Surrogate-model predictions

{"formula": "TmTl(100)/Nb₃Sn(110)", "xc": "ML-estimated r²SCAN+rVV10", "work of separation per unit area [J/m2]": 3.3}
{"formula": "NdBO₃(100)/AlGaN₂(100) [wurtzite (11-20)]", "xc": "ML-estimated r²SCAN+rVV10", "work of separation per unit area [J/m2]": 1.8}
{"formula": "NbPd₃(112)/Mo₂GaC(0001)", "xc": "ML-estimated r²SCAN+rVV10", "work of separation per unit area [J/m2]": 4.7}
{"formula": "Ag₂O(110)/CaF₂(110)", "xc": "ML-estimated r²SCAN+rVV10", "work of separation per unit area [J/m2]": 0.9}